Estimates, from a fitted model

For each compound: ML-estimated lattice thermal conductivity [W m⁻¹ K⁻¹]; ML-estimated bulk modulus K [gigapascals]; ML-estimated fusion temperature [K]; ML-estimated coefficient of thermal conductivity [W/(m K)]; ML-estimated Debye temperature θ_D [K]
As₂SeTb = 3.54 78 1600 4.11 275
CoRh₀.₀₃Si₀.₉₇ = 8.7 211 1600 6.5 617
Sr₀.₁Ca₀.₉Co₁.₈₆As₂ = 4.87 64 1400 14.2 269
RuSn = 5.1 143 1800 15.1 301
Ca₀.₆₄Sr₀.₃₆Pd₃P = 1.61 113 1400 15.4 230
MnVCo2 = 30.7 197 1700 37.3 433
Nd0.85Fe3.96Ru0.04Sb12 = 1.21 90 1200 1.52 301
Be₃CeP₃ = 8.7 90 1800 7.2 491